Estimated by a model fitted to DFT

Pm-3m CsBr(110) on R-3m TlBiS2(10-14); ML-r2SCAN+rVV10; work of interfacial separation: 0.4 J m-2
GaAs (100) [F$\bar{4}$3m]/LaSF (001) [P4/nmm] stack; ML-r2SCAN+rVV10; work of interfacial separation: 0.9 J m-2
Ca$_3$WO$_6$ (001) [P2$_1$/c]/Pb$_2$O$_3$ (10$\bar{1}$) [P2$_1$/c] stack; ML-r2SCAN+rVV10; work of interfacial separation: 1.3 J m-2
RuAl (110) coating on thortveitite-type Y$_2$Si$_2$O$_7$ (111); ML-r2SCAN+rVV10 (remark: this method failed a lab check: a work of adhesion's change between two substrates); work of separation (WoS): 1 J m-2